Surrogate-model predictions

formula; case; theory; binding energy (positive if they attract) (between neutral defects) [eV]
zinc-blende SiGe; Geᵢ–P_Si center, modeled as an ordered alloy; ML-estimated HSE; 0.52